Estimates, from a fitted model

For each compound: ML-estimated linear coefficient of thermal expansion [10⁻⁶ K⁻¹]; ML-estimated volume per atom [Å³]; ML-estimated formation enthalpy [eV/atom]
Ti2AlC0.68N0.32: 8 13.6 -0.88
BaAl4Ni2Se9: 13 23 -1.05
O8 Ru1 Ti3: 7.5 10.6 -2.73
Nb0.5Ti0.5Ga1.2: 10 16.0 -0.46
Cu3 Fe2 In2 O9: 9 11.1 -1.42
Sc1 Si3 Sr2: 13 24 -0.63
Cd0.82Mg0.18: 28 21 -0.03
Ge6 Pb1 Te10: 15 31 -0.17
Ge(SO4)2: 14 12.4 -1.49
Cu2 H1 P1 S5: 13 18.3 -0.30
Br3 Rb1 Sr1: 35 38 -2.32
Dy1 Ga8 Mn4: 16 15.7 -0.30
Hf0.97Ti0.03C: 7.3 12.7 -1.09
B5 O9 Y1: 7.1 9.5 -2.97
Ba3 Cl29 Sb3 Te2: 29 30 -1.28
Er1 P1 Ti1: 10 18.8 -1.19
Lu1 Nb7 O19: 5.4 12.5 -2.96
K4Mg0.06Zn0.94Bi2: 31 42 -0.46
N0.8As0.2: 25 14.8 0.70
Bi3 Rb1 (I-4m2, #119): 25 35 -0.27
MnIr2O6: 4.7 10.2 -1.16
Ta2CuN: 7.5 13.0 -0.56
P2 Te1: 13 25 -0.05